Estimated by a model fitted to DFT

CdTe (F-43m), Ta migration by the vacancy mechanism, zinc-blende, on Cd's site, paired with a vacancy of Cd, charge +1; ML-r2SCAN; migration barrier: 1.59 eV